Within ML-vdW-DF3-opt2, Ba4Fe2PdRh [P-42_1m] is found to have a formation energy from the elements of 0.0 eV per atom. Y6RuSe5 [C2/m] was studied in ML-rev-vdW-DF2, where its formation energy from the elements equals -1.6 eV per atom. Within ML-DFT-r2SCAN, CsLiCd2Se3 [Pmmm] is found to have a formation energy from the elements of -1.1 eV per atom. Within ML-DFT-HSE06, Cu8Ge15RuO40 [P1] is found to have a formation energy from the elements of -1.4 eV per atom.